Formula & Space group & System & Method & Remark & Result \\
\hline
SrLu2O4 & Pnma & (001) surface, from the bulk band edges & ML-r2SCAN & - & ionization energy 5.47 eV \\
Ca1 O6 Sb2 & P-31m & - & ML-r2SCAN, without spin-orbit coupling, over all directions & - & mean electron mass 0.41 m_e \\
melt-quenched amorphous gallium strontium barium oxynitride (Ga0.56Sr0.25Ba0.19O1.115N0.11) & - & - & ML-r2SCAN & a learned potential made the glass & static dielectric constant 13.0 \\
YMgTi & Pnma & - & ML-r2SCAN & - & energy of formation 0.06 eV/atom \\
TaAl3 deposited on GaN(10-10) & - & - & ML-r2SCAN & - & interface energy 0.89 J/m² \\
Cu3 Na6 Nb1 S15 Si10 & P21 & antisite Nb on the Cu sublattice (Nb_Cu) & ML-r2SCAN+rVV10 with HSE06 band edges & further charges may be stable & transition level above valence band (0/-1) 1.55 eV \\
Mg3La deposited on ZnO(10-10) & - & - & ML-r2SCAN with HSE06 band edges & this method failed a lab check & electron barrier -0.23 eV \\
Ti4Ge2N3 & P21/m & (10-1) surface & ML-r2SCAN & - & work function 3.67 eV \\
InSb2CrS6 & C2/c & at 300 K & ML-r2SCAN & - & isotopically pure lattice thermal conductivity 1.96 W/(m K) \\
Hf2U9Tc & C2/m & - & ML-r2SCAN & - & estimated band gap 0.00 eV \\
melt-quenched amorphous silicon aluminum titanium oxynitride (Si0.64Al0.31Ti0.05O1.252N0.395) & - & - & ML-HSE06 & a learned potential made the glass & estimated gap with tail states 3.62 eV \\
monolayer PtTe2 on TiTe2 & - & - & ML-r2SCAN+rVV10 with HSE06 band edges & this method failed a lab check & electron barrier 0.84 eV \\
Ca4 Cs1 H1 O3 Te2(001) slab & P4/nmm & - & ML-r2SCAN & - & ionization energy 1.90 eV \\
Ca4 O9 Si2 Sr1 & Cm & - & ML-r2SCAN & - & hole mass 6.3 m_e \\
Cu1 Ge1 Nb1 Ru1 & F-43m & - & ML-r2SCAN & - & mean electron mass 0.50 m_e \\
Ir2 Ni1 O6(211) slab & P42/mnm & - & ML-r2SCAN & - & work function 5.98 eV \\
two-layer LaBr(OH)2 (bulk space group 62) & - & - & ML-r2SCAN+rVV10 & this method failed a lab check & work of separation 0.628 J/m² \\
Sr(0001)/CaMoO4(101) & - & - & ML-r2SCAN+rVV10 with HSE06 band edges & this method failed a lab check & electron barrier 0.29 eV \\
BiAlO3/Ba0.5Ca0.5Sn0.75Ti0.25O3, (001) orientation, at the in-plane lattice constant of PrAlO3 & - & - & an ML model of a dielectric-dependent hybrid+SOC & this method failed a lab check & electron barrier from the first layer into the second 1.01 eV \\
melt-quenched amorphous silicon magnesium yttrium oxynitride (Si0.67Mg0.2Y0.13O1.394N0.227) & - & - & an ML model of a learned potential & - & density 2.93 g/cm³ \\
Ba1 Na1 O17 Ta1 V6(20-1) slab & P21 & from the bulk band edges & ML-r2SCAN+U & - & ionization energy 6.07 eV \\
Ba2 Fe1 O6 Sc1 & Fm-3m & - & ML-r2SCAN+rVV10 & - & mean electron mass 1.09 m_e \\
Ce1 Cs2 S6 Y2 & C2/m & - & ML-r2SCAN+rVV10 & - & hole mass 1.71 m_e \\
In12Ga3Ir5Rh10 & I-4 & - & ML-r2SCAN & - & shear modulus 62 GPa \\